# Output of a DFT surrogate for possibly hypothetical materials

## In₀.₃₇₅Al₀.₅₆₂₅Ga₀.₀₆₂₅N/Al₀.₈₇₅In₀.₁₂₅N, strained to GaN (0001)
ML-HSE06 with spin–orbit coupling results
remark: this method failed a lab check
hole barrier from the first layer into the second: 0.5 eV

## Pb(001) on Sr-ended SrHfO3(101) (orthorhombic perovskite structure)
ML-r²SCAN+rVV10 with HSE06 band edges results
electron barrier: 2.8 eV